{"formula": "NiMnO2(OMg)", "sg": "Cmc21", "xc": "ML-r²SCAN+U shifted to the HSE06 gap", "refractive index extrapolated to infinite wavelength": 1.99}